Surrogate-model predictions

With surrogate HSE06, we obtain for interstitial Na next to interstitial O in monoclinic HfO2 a binding energy, neutral complex from neutral partners of 3.27 eV.
With surrogate HSE06, we obtain for the 1NN complex of Cd occupying one Ga site with a single N interstitial in α-GaN an energy released by the reaction Cd_Ga(-1) + N_i(0) → Cd_Ga–N_i(-1) of 0.18 eV.